ML-r²SCAN gives triclinic WPdLi2O6 (P-1, no. 2) an effective mass (holes) of 3.2 m₀. ML-GGA-PBEsol gives cubic AlNp4S3 (Pm-3m, no. 221) a predicted electronic band gap of 0.0 eV. ML-r2SCAN+rVV10 predicts that trigonal LuGaInSe (P-3m1, no. 164) has a formation energy from the elements of -0.9 eV/atom. ML-r2SCAN+rVV10 with HSE06 band edges gives InVO4 (010) (Cmcm) with a ZnSiAs2 (101) (I-42d) overlayer a hole barrier from ZnSiAs2 into InVO4 of 3.1 eV. ML-r2SCAN+rVV10 gives trigonal Bi2Ca2Ba (P-3m1, no. 164) a bulk modulus K of 30 GPa. ML-GGA-PBEsol predicts that the (111) face of orthorhombic NiCo2 (Pnma, no. 62) has a workfunction of 5.0 eV. an ML model of a learned potential gives amorphous (SiO2)0.66(MgO)0.34 a mass density of 2.4 g/cc. ML-r2SCAN+rVV10 gives Ba5Sr5Te8S2 (P3m1) an effective mass (holes) of 0.8 m₀. ML-r2SCAN with HSE06's shift gives amorphous (La2O3)0.71(Sc2O3)0.29 (remark: a learned potential made the glass; this method failed a lab check) a predicted optical gap E_opt from Tauc extrapolation of 5.0 eV. ML-r²SCAN gives the (10-11) face of hexagonal EuOHCl (P6_3mc, no. 186) (from the bulk band edges) a valence band maximum below the vacuum level of 3.0 eV. ML-r²SCAN gives the (110) face of tetragonal CsNaO (I4/mmm, no. 139) a valence band maximum below the vacuum level of 2.1 eV. ML-HSE06+SOC predicts that ZnO/In0.0625Al0.6875Ga0.25N, coherently strained to (0001)-oriented GaN (remark: this method failed a lab check) has an electron barrier from ZnO into In0.0625Al0.6875Ga0.25N of 1.0 eV. ML-r2SCAN with hybrid band edges gives amorphous Zr0.9Ti0.1O2 on monolayer WSe2 (remark: a learned potential made the glass; this method failed a lab check) a conduction band offset (CBO, barrier for electrons) of 0.8 eV. ML-r²SCAN predicts that the (211) face of cubic Nb8C7 (Fm-3m, no. 225) has a surface formation energy of 2.6 J m⁻². ML-HSE gives the point defect Pb_i in tetragonal PbO (P4/nmm, no. 129) (remark: further charges may be stable) a (+1/0) CTL above the VBM of 1.5 eV. ML-r²SCAN gives the neutral point defect v_Rh in cubic Rh5Sr7Se12 (P-43m, no. 215) (Rh-rich conditions) an energy of formation of -0.1 eV. ML-r²SCAN predicts that NaSrTiNbO6 (F-43m) has an ion-clamped dielectric constant (r²SCAN) of 5.5. ML-r2SCAN with HSE06 band edges gives Br on O's site in Zn4O(AsO4)2 (P21/c) (remark: further charges may be stable) a (+1/0) CTL above the VBM of 3.5 eV. ML-HSE predicts that the (01-18) surface of RaAs2O3(PO4)2 (R-3m) (from the bulk band edges) has a valence band maximum below the vacuum level of 9.6 eV. ML-r2SCAN+rVV10 predicts that the WN (0001) (P-6m2)/BaS3 (001) (P-42_1m) interface (remark: this method failed a lab check) has a work of separation of 3.7 J m⁻². ML-r2SCAN+rVV10 gives triclinic C14H11F2N3S (P-1, no. 2) a bulk modulus K of 13 GPa. ML-r²SCAN gives orthorhombic Ga3Sc13 (Amm2, no. 38) a formation energy from the elements of -0.2 eV/atom. ML-r²SCAN gives the (112) face of tetragonal Au4ZrY (P4/mmm, no. 123) a surface formation energy of 1.3 J m⁻². ML-r²SCAN gives cubic MnZrO (F-43m, no. 216) a bulk modulus K of 142 GPa.